| Compound | Functional | Remark | Work of separation [J/m²] |
|---|---|---|---|
| fcc Au(110) on pyrochlore Ca₂Nb₂O₇(110) | ML-r²SCAN+rVV10 | this method failed a lab check | 0.64 |
| Pmc21 ScAlN2(010) [wurtzite (10-10)] on P4mm BaTiO3(110) | ML-r²SCAN+rVV10 | this method failed a lab check | 1.50 |
| cubic NbC(100) on orthorhombic CrB(010), lattice match 3 | ML-r²SCAN+rVV10 | this method failed a lab check | 4.18 |
| tetragonal AlGaAs₂(100) [zincblende (110)] on hexagonal CaIn₂P₂(10-10) | ML-r²SCAN+rVV10 | this method failed a lab check | 0.66 |
| CsCl-type TbZn(111) on orthorhombic Y₃GaO₆(110) | ML-r²SCAN+rVV10 | this method failed a lab check | 1.83 |
| cubic V₃Sn(110) on fcc Cu(111), lattice match 3 | ML-r²SCAN+rVV10 | this method failed a lab check | 4.01 |
| rock-salt NdTe(100) on rhombohedral BaSnF₆(01-12) | ML-r²SCAN+rVV10 | this method failed a lab check | 1.42 |
| body-centered tetragonal In(101) on cubic C(100) | ML-r²SCAN+rVV10 | this method failed a lab check | 2.64 |
| tetragonal CdAs₂(110) on orthorhombic GeSe(100) | ML-r²SCAN+rVV10 | this method failed a lab check | 0.45 |
| cubic SrTiO₃(110) on rhombohedral NiBr₂(0001) | ML-r²SCAN+rVV10 | this method failed a lab check | 0.27 |
| P-4m2 InGaAs2(112) [zincblende (110)] on P-31m SrSb2O6(11-20) | ML-r²SCAN+rVV10 | this method failed a lab check | 1.28 |
| cubic Si(111) on B₂₇-TiB(001) | ML-r²SCAN+rVV10 | this method failed a lab check | 3.64 |
| orthorhombic CrB(010) on bcc Ta(100) | ML-r²SCAN+rVV10 | this method failed a lab check | 5.54 |
| monoclinic MgWO₄(11-1) on hexagonal Sr₃GaN₃(0001) | ML-r²SCAN+rVV10 | this method failed a lab check | 1.30 |
| hexagonal Ti(0001) on monoclinic AlGa₃N₄(010) [wurtzite (11-20)] | ML-r²SCAN+rVV10 | this method failed a lab check | 3.78 |
| cubic BaF₂(111) on antiperovskite Sr₃BiN(100) | ML-r²SCAN+rVV10 | this method failed a lab check | 0.66 |
| tetragonal Sn(110) on cubic ScN(100) | ML-r²SCAN+rVV10 | this method failed a lab check | 0.85 |
| matlockite-type PbBrF(001) on tetragonal BaWO₄(001) | ML-r²SCAN+rVV10 | this method failed a lab check | 0.45 |
| Fm-3m Pt(110) on P4/mmm MnPt(001) | ML-r²SCAN+rVV10 | this method failed a lab check | 4.82 |
| hexagonal AlB₂(10-11) on cubic BaSnO₃(110) | ML-r²SCAN+rVV10 | this method failed a lab check | 2.25 |
| tetragonal ZnGeP₂(110) on tetragonal MgSiAs₂(110) | ML-r²SCAN+rVV10 | this method failed a lab check | 1.61 |
| WC-type ZrTe(10-11) on cubic GeTe(100) | ML-r²SCAN+rVV10 | this method failed a lab check | 1.73 |
| trigonal Ti₂O(01-11) on tetragonal CdZnTe₂(100) [zincblende (110)], lattice match 4 | ML-r²SCAN+rVV10 | this method failed a lab check | 1.42 |
| 1T'-MoTe₂(001) on cubic In₂O₃(110) | ML-r²SCAN+rVV10 | this method failed a lab check | 0.55 |
| C15 ScNi₂(111) on tetragonal BaZrN₂(001) | ML-r²SCAN+rVV10 | this method failed a lab check | 1.76 |
| trigonal SnS₂(0001) on cubic Ge(110), lattice match 3 | ML-r²SCAN+rVV10 | this method failed a lab check | 0.61 |
| bcc Na(100) on rhombohedral ZnTiO₃(0001) | ML-r²SCAN+rVV10 | this method failed a lab check | 1.28 |
| monoclinic LaTaO₄(100) on InSe(0001) (P6₃/mmc) | ML-r²SCAN+rVV10 | this method failed a lab check | 0.32 |
| P-31m Li2ZrF6(10-10) on P-6m2 InSe(0001) | ML-r²SCAN+rVV10 | this method failed a lab check | 0.17 |
| zircon-type HfSiO₄(110) on trirutile ZnSb₂O₆(100), lattice match 3 | ML-r²SCAN+rVV10 | this method failed a lab check | 1.92 |
| cubic SrTiO₃(100) on orthorhombic SiS₂(010) | ML-r²SCAN+rVV10 | this method failed a lab check | 0.39 |
| hexagonal LaBr₃(10-10) on hexagonal ZrB₂(10-11) | ML-r²SCAN+rVV10 | this method failed a lab check | 0.49 |